Machine-learning estimates (not simulated directly):

crystal & symmetry & method & remark & result \\
\hline
CuFe4O7(100) slab & #63 & ML-r²SCAN & - & surface formation energy 1.05 J/m² \\
amorphous GaScPo3 on Ge7Sn & - & ML-r²SCAN with hybrid band edges & a learned potential made the glass; this method failed a lab check & conduction-edge offset (GaScPo3 minus Ge7Sn) 1.71 eV \\
Na2CoP2H2O6 & #19 & ML-r²SCAN+U & - & m_e* 43 m_0 \\
Mg4AgAu5 & #123 & ML-r²SCAN & - & intrinsic resistivity at 300 K 6.8 uOhm cm \\
amorphous Ge54Si39La7 oxide & - & ML-r²SCAN with HSE06's shift & a learned potential made the glass; this method failed a lab check & estimated E_Tauc 5.39 eV \\
Zn3Ga2Si3N8 & Pnma & ML-r²SCAN & - & K_0 202 GPa \\
amorphous SiO2/HfO2 with an oxide layer of 75% Pb and 25% Ca & - & ML-r²SCAN & a learned potential made the glass; this method failed a lab check; the HfO2 is largely crystalline & ΔV_T -0.913 V \\
Na(110) deposited on rutile-structured SnO2(101) & - & ML-r²SCAN+rVV10 & this method failed a lab check & reversible work per unit area to separate the interface into two free surfaces 1.96 J/m² \\